Ba2Sr3Ca10Mg5Te20 (P-1), Ca and Mg on each other's sites, charge: 0 by ML-r2SCAN -> formation energy of a close antisite pair 0.02 eV
Fm-3m Al(111) on P63/mmc GaS(0001) by ML-r2SCAN+rVV10 (remark: this method failed a lab check) -> work of separation 0.29 J m⁻²
IrNb3TaY3O16 (R-3) by ML-r2SCAN+U -> bulk modulus B 186 GPa
PtSn/InAlP2(001) by ML-r2SCAN -> interfacial energy per unit area (γ_int) 0.79 J m⁻²
Hf2Al2Ca2O9 (Pbcn), Sc-on-Hf substitution (Sc_Hf) by ML-r2SCAN with HSE06 band edges (remark: further charges may be stable) -> E(0/-) - E_VBM 1.47 eV
PdRh2MgC(100) slab (P4/mmm) by ML-RPBE -> E_ads(H) from RPBE -0.44 eV
Ca4Li10Se9 (P42/nmc) by ML-DD-r2SCANH -> estimated band gap 4.34 eV
Pd3K10O4 (R-3m) by ML-r2SCAN+rVV10 -> estimated band gap 0.00 eV
KAlBSO5F3 (C2/c) by ML-r2SCAN -> high-frequency dielectric constant ε∞ 2.14
FrNa2Cu3P2 (R-3m) by ML-r2SCAN -> mh 0.53 m_e
namansilite (MnNaSi2O6) by ML-r2SCAN+U (remark: without LO-TO splitting) -> ω_max(Γ) 1055 cm^-1
BiAlO3(11-20) (R3c) on a MgF2(110) (P42/mnm) substrate by ML-r2SCAN+rVV10 (remark: this method failed a lab check) -> work of separation 1.32 J m⁻²
melt-quenched amorphous S-Ga-Sb-Ge (26 at.% Ga, 12 at.% Sb and 5 at.% Ge, balance S) by ML-r2SCAN+D3 (remark: a learned potential made the glass) -> formation energy per atom -0.50 eV atom⁻¹
bilayer MgSO3(H2O) by ML-r2SCAN+rVV10 (remark: this method failed a lab check) -> work of separation 0.437 J m⁻²
Zn2RuSn3 (P4/mmm) by ML-r2SCAN -> shear modulus G 31.7 GPa
CuMg2Sn2 (I4/mmm) by ML-r2SCAN -> bulk modulus B 58 GPa
a-Al0.8Nd0.2O1.5/4H-SiC by ML-r2SCAN with hybrid band edges (remark: a learned potential made the glass; this method failed a lab check; 4f levels left out) -> CBM of Al0.8Nd0.2O1.5 relative to 4H-SiC 0.97 eV
Cu2Pt7Ga3 (Pmmm) by ML-r2SCAN -> estimated band gap 0.00 eV
Zn3Ge3SbAs3P2 (I212121) by ML-r2SCANh -> high-frequency dielectric constant ε∞ 12.0
Al2Be3Hg3Cu3BTe12 (I-4), Na interstitial defect (Na_i) by an ML model of the study of a defect (r2SCAN, against HSE06's band edges) (remark: further charges may be stable) -> formation energy of the defect with the Fermi level at mid-gap, under growth conditions that favour it 1.72 eV
TiCrN2(100) slab (I41/amd) by ML-r2SCAN -> E_vac − EF 3.15 eV
BaGeS3 (C2) by ML-HSE06 with spin-orbit coupling where it matters, over all directions -> effective mass of electrons 0.86 m_e
NaLiPaBr6 (P-31c) by ML-r2SCAN+rVV10 -> bulk modulus B 18.7 GPa
YP5 (P21/m), O-on-P substitution (O_P), in the growth that favours it most by ML-r2SCAN with HSE06 band edges (remark: further charges may be stable) -> defect formation energy at mid-gap 2.31 eV